Approximate values from a learned model for materials that may not exist (not calculations):

[ML-r²SCAN+rVV10] orthorhombic BiAsS3(230) surface in #26: specific surface energy = 0.33 J/m2